{"formula": "YUInGePt2", "sg": "Pnma, #62", "case": "(100) slab", "xc": "ML-PBEsol", "surface energy γ [J/m^2]": 1.41}
{"formula": "Ta48AuGe15", "sg": "P1", "xc": "ML-r2SCAN", "plasma frequency [eV]": 1.92}
{"formula": "Y3InSe4", "sg": "Pmn21, #31", "xc": "ML-HSE06", "estimated band-gap energy [eV]": 0.05}
{"formula": "junction between In0.4375Ga0.5625As0.75P0.25 and Al0.9375In0.0625As on a (110) GaSb substrate", "xc": "ML-HSE06 + spin-orbit coupling", "remark": "this method failed a lab check", "valence-band offset (In0.4375Ga0.5625As0.75P0.25 minus In0.0625Al0.9375As) [eV]": 0.30}
{"formula": "MnFeSi", "sg": "Pnma, #62", "case": "migration of the Fe interstitial, path: the easiest", "xc": "ML-r2SCAN on a learned potential's paths", "migration barrier [eV]": 0.78}
{"formula": "film of amorphous Al0.6Bi0.4O0.91N0.39 on 4H-SiC", "xc": "ML-r2SCAN with hybrid band edges", "remark": "a learned potential made the glass; this method failed a lab check", "CBO (barrier for electrons) [eV]": -0.44}
{"formula": "Ni2CrRe2O12", "sg": "C2/c, #15", "xc": "ML-r2SCAN", "K_0 [GPa]": 30.6}
{"formula": "amorphous 69.3ZrO2·19.6La2O3·11.1Al2O3", "xc": "ML-r2SCAN+rVV10", "remark": "a learned potential made the glass", "Young's modulus [GPa]": 115}
{"formula": "junction between gallium arsenide and Al0.625Ga0.375As0.875Sb0.125 on a (110) AlAs substrate", "xc": "ML-HSE06 + spin-orbit coupling", "remark": "this method failed a lab check", "valence-band offset (GaAs minus Al0.625Ga0.375As0.875Sb0.125) [eV]": 0.11}
{"formula": "KPdAs", "sg": "P213, #198", "case": "(110) slab", "xc": "ML-r2SCAN", "E_ads(H) from r2SCAN [eV]": -0.14}
{"formula": "Sr9Mg7Sn7HgSe31", "sg": "P21/m, #11", "case": "(001) slab, from the bulk band edges", "xc": "ML-r2SCAN+rVV10", "E_vac − E_VBM [eV]": 5.87}
{"formula": "HgCd4Te5", "sg": "R3m, #160", "xc": "ML-HSE06 with spin-orbit coupling where it matters, averaged at 300 K, over all directions", "avg. m_h* at the HSE06 level [mₑ]": 0.55}
{"formula": "Cd2SnTe3", "sg": "R3m, #160", "xc": "ML-r2SCAN", "low-frequency dielectric constant": 27.2}
{"formula": "CaMgSi", "sg": "Pnma, #62", "case": "Li substitutional on Mg, under the most favorable growth conditions for the defect", "xc": "ML-r2SCAN with HSE06 band edges", "remark": "further charges may be stable", "formation energy for E_F in the middle of the band gap [eV]": -0.09}
{"formula": "Pt2P3S", "sg": "Imm2, #44", "xc": "ML-r2SCAN+rVV10", "shear elastic modulus [GPa]": 66}
{"formula": "Si0.1875Ge0.8125/Zn0.9375Mg0.0625Se on Si0.6875Ge0.3125(001)", "xc": "ML-HSE06 + spin-orbit coupling", "remark": "this method failed a lab check", "valence-band offset (Si0.1875Ge0.8125 minus Zn0.9375Mg0.0625Se) [eV]": 1.39}
{"formula": "ScNbGe", "sg": "Pnma, #62", "xc": "ML-r2SCAN", "K_0 [GPa]": 123}
{"formula": "C12H12N2O2S2", "sg": "P21/c, #14", "case": "interstitial O, under the most favorable growth conditions for the defect", "xc": "ML-r2SCAN with HSE06 band edges", "remark": "further charges may be stable", "formation energy for E_F in the middle of the band gap [eV]": 1.53}
{"formula": "Ca2Ge", "sg": "Pnma", "xc": "ML-HSE06", "estimated band-gap energy [eV]": 0.74}
{"formula": "NdTaO4", "sg": "P2/c", "case": "Hf on Ta's site", "xc": "an ML model of the study of a defect (r2SCAN, against HSE06's band edges)", "remark": "further charges may be stable", "E_form (mid-gap Fermi level, growth conditions favoring the defect) [eV]": -0.40}
{"formula": "ScMo2", "sg": "Fd-3m, #227", "xc": "an ML model of the bands' velocities (r2SCAN, with PBEsol's spin-orbit correction)", "Drude plasma frequency calculated with r2SCAN [eV]": 5.20}
{"formula": "TlF2", "sg": "Pbcn, #60", "case": "(221) slab", "xc": "ML-r2SCAN", "surface energy γ [J/m^2]": 0.24}
{"formula": "BiSrSe2I", "sg": "C2/m, #12", "xc": "ML-r2SCAN and r2SCAN+rVV10", "low-frequency dielectric constant": 21.4}
{"formula": "Hg0.625Cd0.375Te/MgSe0.125Te0.875 on Al0.25Ga0.75Sb(110)", "xc": "ML-HSE06 + spin-orbit coupling", "remark": "this method failed a lab check", "valence-band offset (Hg0.625Cd0.375Te minus MgSe0.125Te0.875) [eV]": 1.18}
{"formula": "Ba2Ca3Si2N6", "sg": "C2/c, #15", "case": "(311) slab", "xc": "ML-r2SCAN", "surface energy γ [J/m^2]": 0.91}
{"formula": "Nb7Hf2O9", "sg": "P4/mmm", "xc": "ML-r2SCAN", "formation energy from the elements [eV per atom]": -2.39}
{"formula": "junction between β-Al1.25In0.5Ga0.25O3 and β-In0.5Al0.5GaO3 on a (001) β-AlIn0.25Ga0.75O3 substrate", "xc": "an ML model of a dielectric-dependent hybrid + spin-orbit coupling", "remark": "this method failed a lab check", "valence-band offset (β-Al1.25In0.5Ga0.25O3 minus β-Al0.5In0.5GaO3) [eV]": -0.35}
{"formula": "junction between Ga0.4375In0.5625P and Ga0.4375Al0.5625As on a (001) AlAs substrate", "xc": "ML-HSE06 + spin-orbit coupling", "remark": "this method failed a lab check", "valence-band offset (In0.5625Ga0.4375P minus Al0.5625Ga0.4375As) [eV]": -0.14}
{"formula": "junction between Bi0.5La0.5ScO3 and Ca0.5Ba0.5SnO3 on a (001) KNb0.5Sb0.5O3 substrate", "xc": "an ML model of a dielectric-dependent hybrid + spin-orbit coupling", "remark": "this method failed a lab check", "valence-band offset (La0.5Bi0.5ScO3 minus Ba0.5Ca0.5SnO3) [eV]": 1.72}
{"formula": "amorphous SiO2/HfO2 with an oxide layer of 75% V and 25% Sc", "xc": "ML-r2SCAN", "remark": "a learned potential made the glass; this method failed a lab check; the HfO2 is largely crystalline", "shift in threshold voltage [V]": -0.181}
{"formula": "C15H11NO3", "sg": "P-1", "case": "(010) surface", "xc": "ML-r2SCAN+rVV10", "surface energy γ [J/m^2]": 0.12}
{"formula": "SrTlIrBr8", "sg": "C2/m, #12", "xc": "ML-r2SCAN+rVV10", "remark": "without LO-TO splitting", "ω_max(Γ) [cm-1]": 225}